ML estimates for possibly hypothetical materials (not simulated directly)

Calculations on monoclinic V₃Cd₂In₆CoO₂₀ in C2/c, monoclinic with ML-r2SCAN+U+rVV10 yield a predicted energy band gap of 1.97 eV.
Calculations on a neutral Ta vacancy defect (VTa) in orthorhombic BaCaTa₂O₇ in Immm, orthorhombic (under tantalum-rich conditions) with ML-DFT (r2SCAN) yield a formation energy E_f of 15.47 eV.
With ML-DFT (r2SCAN), we obtain for tetragonal Y₂Ag₂Ge₂CN in P4mm, tetragonal a predicted energy band gap of 0.00 eV.
Calculations on a-S₁₆Sb₂₁Se₆₃ with an ML model of a learned potential yield a density of 4.51 g cm⁻³.
With ML-DFT (r2SCAN), we obtain for a neutral Ca vacancy defect (VCa) in rhombohedral CaLaAgSeS₂ in R3m, rhombohedral (under calcium-rich conditions) a formation energy E_f of 6.54 eV.
Calculations on La on Ca's site in Ca3Al2As4 in C2/c (in the growth that favours it most) with ML-r2SCAN with HSE06 band edges (remark: further charges may be stable) yield a formation energy ΔEf with the Fermi level at the center of the bandgap of 0.62 eV.
Calculations on the In₀.₁₈₇₅Al₀.₄₃₇₅Ga₀.₃₇₅As₀.₈₁₂₅P₀.₁₈₇₅/InₓAl₁₋ₓAs (x = 0.25) interface on a (001) GaAs substrate with ML-HSE06 + spin-orbit coupling (remark: this method failed a lab check) yield an electron barrier from In₀.₁₈₇₅Al₀.₄₃₇₅Ga₀.₃₇₅As₀.₈₁₂₅P₀.₁₈₇₅ into In₀.₂₅Al₀.₇₅As of -0.13 eV.
Calculations on La0.5Bi0.5Al0.75Sc0.25O3/CaSnO3 on NaTaO3(001) with an ML model of a dielectric-dependent hybrid + spin-orbit coupling (remark: this method failed a lab check) yield a hole barrier from La₀.₅Bi₀.₅Al₀.₇₅Sc₀.₂₅O₃ into CaSnO₃ of 1.13 eV.
With ML-r2SCAN+rVV10, we obtain for the CrGeTe₃ homobilayer (remark: this method failed a lab check) a separation energy per unit area of 0.286 J/m2.
With ML-r2SCAN+rVV10, we obtain for the hexagonal Cd(0001)/orthorhombic AuSn₄(010) interface (remark: this method failed a lab check) a work of separation per unit area of 0.91 J/m2.
With ML-DFT (PBEsol), we obtain for monoclinic YZr₂Ni₂MoN₁₀ in P2₁/m, monoclinic a G of 66 GPa.
Calculations on the β-Ga₂O₃/β-(AlₓGa₁₋ₓ)₂O₃ (x = 0.125) interface on a (010) β-AlIn₀.₅Ga₀.₅O₃ substrate with an ML model of a dielectric-dependent hybrid + spin-orbit coupling (remark: this method failed a lab check) yield a hole barrier from β-Ga₂O₃ into β-Al₀.₂₅Ga₁.₇₅O₃ of -0.03 eV.
With ML-r2SCAN+rVV10 with HSE06 band edges, we obtain for Fm-3m BaTe(100) on Fm-3m PbS(100) a hole barrier from BaTe into PbS of -0.51 eV.
Calculations on C on N's site in Mg2PN3 in Cmc21 with ML-DD-RSH-CAM (remark: further charges may be stable) yield a donor level (1+/0) above Ev of 0.63 eV.
Calculations on B3 BeTe(110) on eulytine-type Bi₄Ge₃O₁₂(100) with ML-r2SCAN+rVV10 with HSE06 band edges yield a hole barrier from BeTe into Bi₄Ge₃O₁₂ of 2.50 eV.
Calculations on bilayer Ta3PtSe8 with ML-r2SCAN+rVV10 (remark: this method failed a lab check) yield a separation energy per unit area of 0.347 J/m2.
With ML-r2SCAN+rVV10 with HSE06 band edges, we obtain for a Ba(110)/CaTiO₃(001) (orthorhombic perovskite structure) stack a Schottky barrier Φn of -0.03 eV.
Calculations on monoclinic Y₆AlS₃ in P2₁/m, monoclinic with ML-r2SCAN+rVV10 yield an E_form of -1.43 eV atom⁻¹.
Calculations on an IrCa gate on ZrO₂ with ML-DFT (r2SCAN) (remark: a learned potential made the glass; this method failed a lab check) yield a gate electrode EWF of 3.59 eV.
With ML-DFT (r2SCAN), we obtain for the AlGaSb₂(001)–ScH₂ interface an energy per unit interface area of 0.51 J/m2.
With ML-hybrid DFT (HSE06), we obtain for monoclinic Al₂H₁₁C₁₁BrO₈ in P2₁, monoclinic a high-frequency dielectric constant of 2.51.
With ML-r2SCAN+rVV10 with HSE06 band edges, we obtain for face-centered cubic Au(111) on a cubic AlP(110) substrate (remark: this method failed a lab check) a Schottky barrier Φn of 0.91 eV.
With ML-DFT (r2SCAN), we obtain for monoclinic BaBiO₂(NO₃) in Cm, monoclinic an effective mass (holes) of 2.37 m_e.
With ML-r2SCAN+rVV10, we obtain for 1L-WSi₂N₄ supported on Zr(0001) a Wad (unrelaxed) of 0.79 J/m2.